Read every value below as a machine-learned estimate of what the stated method would give, not as a calculation or measurement. Some random noise has been added.

ML-r2SCAN puts the interfacial segregation energy for Te occupying one Si site at the Si (110) face beneath a layer of Ti₂AlN (remark: an idealized interface) at -1.7 eV.
Here the best-site segregation energy (interface minus semiconductor interior) for substitutional Sn at an interface site in the ZrSi₂/SiGe (110) stack (remark: an idealized interface) is given by ML-r2SCAN as -0.29 eV.
The ML-r2SCAN functional places the work of adhesion (energy per area to part the interface into relaxed surfaces, leaving the impurity where the energy is lower) for a layer of Y (0001) on a substrate of MgO (001) with 1.31 ML of Cl sandwiched between them (remark: not checked against measurements) at 0.4 J/m^2.
Result for the defect in α-germanium made by adding the Zr_i defect to a complex of one vacancy and one C on adjoining lattice sites, ML-HSE06 level, sequential binding energy (energy with which the preformed neutral cluster holds one further neutral interstitial): 4.5 eV.
System: an interface holding an amount of Mg equivalent to 1/3 ML between Ni (111) and NiGe (210) (remark: this method has passed no lab check, and failed one on pairs that react); functional: ML-r²SCAN+rVV10; work of separation: 2.8 J/m^2.
Our ML-HSE06 estimate of the Eb (neutral defects, positive = bound) for Ca on Ge's site next to Cr on Si's site in zinc-blende SiGe (F-43m, an ordered alloy) is 2.1 eV.
Based on ML-r2SCAN, the interface segregation energy for an extra Mo atom between lattice sites located at the Si (001)/EuSi₂ boundary (remark: an idealized interface) is estimated at about -3.9 eV.
Note that the ML-r2SCAN bulk-to-interface transfer energy (dopant energy at the best interface site minus that in the semiconductor) for the Te-on-Si substitution where Sr meets Si (001) (remark: an idealized interface) is -2.3 eV.
Here the relaxed interfacial work of separation for GaN (112̄0) coated with Sb (0001), with 1.8e14 H atoms per square centimetre at the boundary (remark: not checked against measurements) is given by ML-r2SCAN as 0.48 J/m^2.
ML-r2SCAN | In (101)/ZrC (110) with 6.4 atoms of F per square nanometre between film and substrate (remark: not checked against measurements) | relaxed film-substrate work of separation | 1.70 J/m^2
Result for Pb (111) deposited over O impurities at 1.3e15 cm⁻² on Zr-terminated Zr₂SnC (0001) (remark: not checked against measurements), ML-r2SCAN level, film-substrate work of separation (including relaxation, with the impurity remaining on the surface where it is more stable): about 0.3 J/m^2.
Property: pairing energy (neutral defects, > 0 is attractive); system: a pair made of Si replacing O and Li in an interstitial position in wurtzite zinc monoxide (P6₃mc); ML-HSE06 value: 1.3 eV.
